# Values estimated by a neural network for known or invented materials (not first-principles results)

## LaS(100) on a FeAs2(101) substrate
ML-r²SCAN+rVV10 with HSE06 band edges results
remark: this method failed a lab check
electron Schottky barrier: 0.9 eV